Output of a DFT surrogate for possibly hypothetical materials (not first-principles results)

Calculations on Ta4MoO4 [I4/m] with ML-DFT (r2SCAN) yield an ε′(633 nm) of 7. Calculations on PtIrS$_4$ [P2/m] with ML-r2SCAN+rVV10 yield an ε′(633 nm) of 10.